| Formula | Method | Remark | Density [g/cm³] |
|---|---|---|---|
| a-Ti0.47Nb0.37Zr0.16O2.185 | ML-r²SCAN+rVV10 | a learned potential made the glass | 4.45 |